formula; theory; remark; electron Schottky barrier [eV]
single-layer BiOCl/Sc(0001) interface; ML-r²SCAN+rVV10 with HSE06 band edges; this method failed a lab check; 0.40
monolayer Bi2Te3 on V(110); ML-r²SCAN+rVV10 with HSE06 band edges; this method failed a lab check; -0.60
single-layer Bi2Se3/Tl(0001) interface; ML-r²SCAN+rVV10 with HSE06 band edges; this method failed a lab check; -0.89
single-layer MoSSe (S side down)/Ir(110) interface; ML-r²SCAN+rVV10 with HSE06 band edges; this method failed a lab check; 0.74
single-layer α-In2Se3 (tetrahedral In down)/Cu(111) interface; ML-r²SCAN+rVV10 with HSE06 band edges; this method failed a lab check; 0.28
single-layer ZrS3/Re(0001) interface; ML-r²SCAN+rVV10 with HSE06 band edges; this method failed a lab check; 0.08
single-layer α-In2Se3 (octahedral In down)/NiTe2 interface; ML-r²SCAN+rVV10 with HSE06 band edges; this method failed a lab check; -0.33
single-layer Bi2Te3/Ag(100) interface; ML-r²SCAN+rVV10 with HSE06 band edges; this method failed a lab check; -0.81
single-layer GaS/AuIn2(111) interface; ML-r²SCAN+rVV10 with HSE06 band edges; this method failed a lab check; 0.60
single-layer GaTe/Pd(111) interface; ML-r²SCAN+rVV10 with HSE06 band edges; this method failed a lab check; 0.97
monolayer SnS2 on VS2; ML-r²SCAN+rVV10 with HSE06 band edges; this method failed a lab check; 0.61
single-layer BiOBr/TiC(100) interface; ML-r²SCAN+rVV10 with HSE06 band edges; this method failed a lab check; -0.20